Machine-learning estimates, not calculations

a film of Ta(110) on MnPt(101) was studied in estimated r²SCAN+rVV10, where its ideal work of separation equals 4.42 J/m2.
a film of SrHg(111) on cubic GaN(111)A was studied in estimated r²SCAN+rVV10 (remark: this method failed a lab check: work of separation), where its ideal work of separation equals 1.95 J/m2.